Surrogate-model predictions:

compound & theory & remark & Schottky barrier Φ$_p$ [eV] \\
\hline
Ag(111) [Fm$\bar{3}$m]/BaZrO$_3$(100) [Pm$\bar{3}$m] stack & ML-r2SCAN+rVV10 with HSE06 band edges & this method failed a lab check & 3.21 \\
TiGe$_2$(001) [Fddd]/NiWO$_4$(010) [P2/c] stack & ML-r2SCAN+rVV10 with HSE06 band edges & this method failed a lab check & 3.31 \\
YSi$_2$(11$\bar{2}$0) [P6/mmm]/BaAl$_2$Te$_4$(100) [P4/nbm] stack & ML-r2SCAN+rVV10 with HSE06 band edges & this method failed a lab check & 1.85 \\
YZn(110) [Pm$\bar{3}$m]/Sc$_2$S$_3$(001) [Fddd] stack & ML-r2SCAN+rVV10 with HSE06 band edges & this method failed a lab check & 1.82 \\